A fitted model's guesses.

With ML-r²SCAN, we obtain for GeNi5Sn2 (No. 140) a crystal binding energy relative to isolated atoms of 4.38 eV per atom.